Zr [Im-3m], dilute Hf dopant by ML-r2SCAN meta-GGA → enthalpy of solution from the pure element 0.23 eV
RuGa/AlGaN2(10-10) stack by ML-r2SCAN meta-GGA → interfacial energy σ 1.88 J/m2
Sr2AmTiO6 [P4/mmm], (110) slab by ML-r2SCAN meta-GGA → surface energy per unit area 0.95 J/m2
a-Se0.53P0.43Ge0.04 by ML-r2SCAN+rVV10 (remark: a learned potential made the glass) → E_form 0.00 eV atom⁻¹
Re3Cu4Ge2 [P-62m], Cu and Ge on each other's sites, charge: 0 by ML-r2SCAN meta-GGA → defect formation energy E_form of a closely spaced antisite pair 0.71 eV
CaMoSbO6 [C2/c] by ML-r2SCAN+U → shear elastic modulus 44.6 GPa
YRhIn5 [P4/mmm], (101) surface by ML-r2SCAN meta-GGA → surface energy per unit area 0.99 J/m2
AlAs1−xPx (x = 0.25)/AlAs0.125P0.6875Sb0.1875, coherently strained to (001)-oriented GaAs by ML-HSE06+SOC (remark: this method failed a lab check) → valence-band offset (AlAs0.75P0.25 minus AlAs0.125P0.6875Sb0.1875) -0.23 eV
Tl2SeCl4 [I4/mmm] by ML-HSEsol → static ε_r 17.2
Pd6Ag5Bi [Immm] by ML-r2SCAN meta-GGA → ħω_p 4.82 eV
Y2Co2B2C [P63/m], (10-10) slab by ML-GGA-PBEsol → surface energy per unit area 2.02 J/m2
Zr6Hg6N5 [P-3m1], (10-10) slab by ML-r2SCAN meta-GGA → surface energy per unit area 1.22 J/m2
ZrNi3/GaP(110) stack by ML-r2SCAN meta-GGA → interfacial energy σ 0.59 J/m2
amorphous Ge20Te75Se5 by ML-r2SCAN+D3 (remark: a learned potential made the glass) → E_form 0.06 eV atom⁻¹
Ga4AsP3 [P-43m], neutral Ga vacancy, Ga-rich by ML-r2SCAN+rVV10 → E_form 4.51 eV
spinel MgIn2S4(100)/orthorhombic Bi2GeO5(110) by ML-r2SCAN+rVV10 (remark: this method failed a lab check) → work of separation per unit area 1.01 J/m2
amorphous Fe0.6Y0.32P0.08 alloy by ML-r2SCAN meta-GGA (remark: a learned potential made the glass; the modulus is about 15% above a fully relaxed glass's) → Young's modulus 76 GPa
Fm-3m Pd(110) on I4/mmm Sr2TiO4(001), fit 2 by ML-r2SCAN+rVV10 with HSE06 band edges (remark: this method failed a lab check) → n-type Schottky barrier 1.00 eV
rock-salt KF(100) with a rhombohedral RbYS2(11-20) overlayer, fit 2 by ML-r2SCAN+rVV10 with HSE06 band edges → valence-band offset (RbYS2 minus KF) 4.26 eV
Bi2(SeTe3)2(SeTe4) [C2/c], N on Te's site by ML-HSE06 hybrid DFT (remark: further charges may be stable) → transition level ε(0/-) measured from the VBM 0.06 eV
AlxGa1−xAs (x = 0.5625)/AlP1−xSbx (x = 0.25), coherently strained to (110)-oriented Ge by ML-HSE06+SOC (remark: this method failed a lab check) → valence-band offset (Al0.5625Ga0.4375As minus AlP0.75Sb0.25) 0.02 eV
Ba2HOBr [P3m1], antisite H on the Br sublattice by ML-HSE06 hybrid DFT (remark: further charges may be stable) → transition level ε(0/-) measured from the VBM 3.58 eV
Rh(111)–BiOBr monolayer interface by ML-r2SCAN+rVV10 → energy per unit area to separate the interface into unrelaxed slabs 0.60 J/m2
P63/mmc MoSe2(0001) on P42/mnm SnO2(100) by ML-r2SCAN+rVV10 (remark: this method failed a lab check) → work of separation per unit area 0.34 J/m2